Ni₄TaP₂ (P4₂/mnm), (110) face by ML-r²SCAN → work function 4.64 eV